{"compound": "YNiGe2", "space_group": "Cmcm", "method": "ML-r²SCAN", "heat of formation [eV atom⁻¹]": -0.7}
{"compound": "film of Heusler Co₂MnSn(111) on cubic GaN(110)", "method": "ML-r²SCAN+rVV10", "remark": "this method failed a lab check", "ideal work of separation [J/m2]": 2.8}
{"compound": "film of cubic AgBr(111) on cubic YB₆(111), fit 2", "method": "ML-r²SCAN+rVV10", "remark": "this method failed a lab check", "ideal work of separation [J/m2]": 0.9}
{"compound": "monoclinic CsRbSnSiTe₄", "space_group": "P2₁/c", "system": "(011) facet", "method": "ML-r²SCAN", "surface energy γ [J/m2]": 0.1}